# Values estimated by a neural network

amorphous Si0.53Y0.37Al0.1O0.81N0.637; ML-r²SCAN+rVV10 (remark: a learned potential made the glass); Young's modulus E 132 GPa
Cu2HgSiS4 (010) deposited on Sn2S3 (001); ML-r²SCAN+rVV10 with HSE06 band edges; valence-band edge of the film above that of the substrate -0.17 eV
Sb(0001) on BaO-ended BaZrO3(001) (cubic perovskite structure); ML-r²SCAN+rVV10 with HSE06 band edges; Schottky barrier to the conduction band 3.09 eV
Ti3AlC2 (0001)/MgTe2 (110) contact; ML-r²SCAN+rVV10 with HSE06 band edges (remark: this method failed a lab check); Schottky barrier to the conduction band 0.54 eV
Zr7B3(0001) (space group #186); ML-RPBE; specific surface energy 1.62 J/m^2
GaSb/Al0.1875Ga0.8125As0.8125P0.1875 on GaAs(001); ML-HSE06 with spin–orbit coupling (remark: this method failed a lab check); conduction-band edge of the second layer above that of the first layer 0.05 eV
Ir(111) on Ca-ended CaSnO3(010) (orthorhombic perovskite structure); ML-r²SCAN+rVV10 (remark: this method failed a lab check); work of separation (WoS) 1.13 J/m^2
film of CaI2 (0001) on rhombohedral GdOF (0001); ML-r²SCAN+rVV10 (remark: this method failed a lab check); work of interfacial separation 0.22 J/m^2
Pd in W at 500 K; ML-r²SCAN; GB segregation free energy -1.52 eV
LaScO3/AgNbO3 interface, pseudomorphic on NaTa0.75Sb0.25O3(001); an ML model of a dielectric-dependent hybrid with spin–orbit coupling (remark: this method failed a lab check); conduction-band edge of the second layer above that of the first layer -3.27 eV
Ba6Bi2AsP (space group P21/c); ML-r²SCAN+rVV10; mh 2.17 m₀
film of Pt (111) on CaZn2As2 (0001); ML-r²SCAN+rVV10 (remark: this method failed a lab check); work of interfacial separation 2.12 J/m^2